Estimated by a model fitted to DFT

ML-predicted r2SCAN+rVV10 predicts that W(110) on K-terminated KMgF$_{3}$(001) (remark: this method failed a lab check: a work of adhesion's change between two substrates) has an interfacial work of separation of 0.31 J/m2. ML-predicted r2SCAN+rVV10 gives ScPd$_{3}$(111) (Pm-3m) grown on MgCu$_{2}$(111) (Fd-3m) an interfacial work of separation of 3.44 J/m2. ML-predicted r2SCAN+rVV10 gives Tl(0001) on NiSi(210) (MnP structure) (remark: this method has passed no lab check, and failed one on pairs that react) an interfacial work of separation of 1.5 J/m2. ML-predicted r2SCAN+rVV10 gives BaPd(010) (Cmcm) grown on TmNiSb(110) (F-43m) (remark: this method failed a lab check: work of separation) an interfacial work of separation of 1.33 J/m2. ML-predicted r2SCAN+rVV10 gives PdGa(100) (P2$_{1}$3) grown on HfO$_{2}$(100) (Pca2$_{1}$) (remark: this method failed a lab check: work of separation) an interfacial work of separation of 1.19 J/m2. ML-predicted r2SCAN+rVV10 predicts that I-43d Y2C3(100) on Fd-3m Ge(100) (remark: this method failed a lab check: work of separation) has an interfacial work of separation of 2.11 J/m2. ML-predicted r2SCAN+rVV10 gives I-42d AgGaTe2(103) on C2/m Ga4GeO8(001) an interfacial work of separation of 0.5 J/m2. ML-predicted r2SCAN+rVV10 gives V$_{2}$O$_{5}$(001) (P2$_{1}$/m) grown on ZrO$_{2}$(101) (P4$_{2}$/nmc) an interfacial work of separation of 0.54 J/m2.